Compound & Space group & Theory & Result \\
\hline
PtSeO & P3m1, no. 156 & ML-r2SCAN+D4 & isotopically pure average lattice thermal conductivity at 300 K (r2SCAN, BTE) 58 W m⁻¹ K⁻¹ \\
ZnCrF5(11-1) surface & C2/c, no. 15 & ML-r2SCAN+U & VBM depth below vacuum 7.69 eV \\